Estimates from a network trained on simulations for materials that may not exist (not calculations).

Formula	Symmetry	Case	Theory	Remark	Result
CsClO4	Pnma	-	ML-r2SCAN	-	effective mass of holes 19.8 m₀
Bi7Ta3O18	C2/m, monoclinic	Co substituting for Ta, in the growth that favours it most	ML-r²SCAN with HSE06 band edges	further charges may be stable	E_form (EF at midgap) 0.32 eV
a-Al0.54Hf0.34Si0.12O0.69N0.69	-	-	ML-r2SCAN	a learned potential made the glass	DC dielectric constant 14.0
a-Ge0.48Ta0.46Mg0.06O1.08N0.72	-	-	ML-HSE06	a learned potential made the glass	predicted Eg (with band tails) 3.26 eV
Cs2TlSb	Fm-3m, cubic	-	ML-r2SCAN	-	αV/3 at 300 K 33.8 ppm/K
fcc Au(111)/cubic RbF(100) interface	-	-	ML-r²SCAN+rVV10 with HSE06 band edges	this method failed a lab check	n-type Schottky barrier 4.54 eV
Na4OCl2	I4/mmm, tetragonal	at 300 K	ML-r2SCAN	-	lattice thermal conductivity without isotope scattering 1.58 W m-1 K-1
fcc Pt(111)/tetragonal AlInAs2(100) [zincblende (110)] interface, fit 4	-	-	ML-r²SCAN+rVV10 with HSE06 band edges	this method failed a lab check	n-type Schottky barrier 0.50 eV
amorphous Ca56La33Fe11 oxynitride with 42% N	-	-	ML-r2SCAN	a learned potential made the glass	DC dielectric constant 20.3
LiLa4CoO8	Cmmm, orthorhombic	-	ML-HSE06	-	predicted bandgap energy 3.40 eV
dicalcium ruthenate	I4mm, tetragonal	-	ML-r²SCAN+rVV10	-	elastic shear modulus 69 GPa
interface between Sb(0001) and Ti-terminated Ti3AlC2(0001)	-	-	ML-r²SCAN+rVV10	this method failed a lab check	work of interfacial separation per unit area 2.13 J/m^2
Sc4Ta12P16Pt3W	Imm2, orthorhombic	-	ML-r2SCAN	-	elastic shear modulus 99 GPa
BaCaCuTiO3S	P4/nmm, tetragonal	-	ML-HSE06+D3	-	predicted bandgap energy 0.75 eV
Cd2Fe9N10	P-3m1, trigonal	(10-12) surface plane	an ML model of the study of adsorption in HSE06 (starting from r²SCAN's structures)	-	E_ads(Cl) from HSE06 -1.03 eV
SbSe2	C2, monoclinic	-	ML-HSE06	-	high-frequency dielectric constant ε∞ 11.8
Sc2NbTe6	P-31m, trigonal	-	ML-rev-vdW-DF2	-	heat of formation -0.77 eV per atom
Gd3MoO7	Pnma, orthorhombic	-	ML-r²SCAN+U	-	elastic shear modulus 68 GPa
amorphous Ge5Te56Se39	-	-	ML-r²SCAN+rVV10	a learned potential made the glass	density (d) 5.19 g/cc
Pd(110)/1L-SnSe2	-	-	ML-r²SCAN+rVV10 with HSE06 band edges	this method failed a lab check	n-type Schottky barrier 0.18 eV
MnGa2MoO6	R-3c	(01-12) surface, from the bulk band edges	ML-r²SCAN+U+rVV10	-	valence band maximum below the vacuum level 5.27 eV
HgPSe2Te	P-1, triclinic	-	ML-r²SCAN+rVV10	-	heat of formation -0.13 eV per atom
amorphous ZrO2/Al2O3/GeO2-doped SiO2 (13.8 mol% ZrO2, 5.8 mol% Al2O3 and 5.3 mol% GeO2)	-	-	ML-r²SCAN+rVV10	a learned potential made the glass	energy of formation ΔEf -2.99 eV per atom
P63mc GaN(11-20) on Pnma PbCl2(001)	-	-	ML-r²SCAN+rVV10	this method failed a lab check	interface separation energy 0.77 J/m^2